Calculated results with some random noise added

formula & space group & system & method & remark & result \\
\hline
zinc-blende GaAs & - & interstitial hydrogen beside a silicon atom occupying an arsenic site & approximate HSE06 & - & pair binding energy at total charge 0 1.06 eV \\
WC-type TaN & - & H in interstitial configuration & approximate r2SCAN & - & rate-limiting migration barrier (along [0 0 1]) 1.79 eV \\
Si3N4 & P63/m & interstitial As diffusion, β-phase, charge +1 & approximate HSE06 & - & diffusion barrier (along [0 0 1]) 0.28 eV \\
zircon, ZrSiO4 & - & N at a site normally held by O in the first coordination shell of one La atom in place of a host Zr atom & approximate HSE06 & La_Zr–N_O(+4) may not be converged; La_Zr–N_O(+3) may not be converged; the host may rearrange around La_Zr–N_O(+3); the host may rearrange around La_Zr–N_O(+4) & +4/+3 transition level relative to the CBM (downward) 5.23 eV \\
monoclinic HfO2 & P21/c & Sn on Hf's site next to Ti on Hf's site & approximate HSE06 & - & pair binding energy at total charge -1 -0.15 eV \\
α-Al2O3 & R-3c & vacancy of O next to interstitial H & approximate HSE06 & - & defect-pair binding energy for v_O(+2) + H_i(+1) → v_O–H_i(+3) 0.22 eV \\
Y3Al5O12 & - & mobile interstitial Li [+1], garnet & approximate HSE06 & - & migration barrier (in all three dimensions) 0.33 eV \\
α-quartz SiO2 & P3221 & 1NN complex of C on the O sublattice with the C-on-O substitution & approximate HSE06 & C_O–C_O(-2) has rearranged away from the named sites; C_O–C_O(-4) may not be converged & E(-2/-4) − E_VBM 7.02 eV \\